Estimates, from a fitted model

# ML-estimated volume modulus [GPa]
ZnGeO3 = 195
Tm3Rh4Si4 (thulium rhodium silicide) = 158
Ag0.4Cu0.6 = 123
Sr(CoO2)2 = 126
S3Tl2 (Ia-3) = 23.3
Ta0.15Nb0.85C0.964 (tantalum niobium carbide) = 307
CoFe3P (cobalt iron phosphide) = 168
Zn-Pt compound Zn0.3Pt1.7 = 251